Estimated by a model fitted to DFT

Q: What does ML-predicted r2SCAN+rVV10 give for Cmce Ga(001) on P63/mmc Hf(10-10)?
A: The separation work is 3.1 J/m².

Task: estimate the ML-predicted r2SCAN+rVV10 result for a cubic ScS (100)/monoclinic TaON (100) stack (remark: this method failed a lab check: work of separation).
Answer: separation work 1.6 J/m²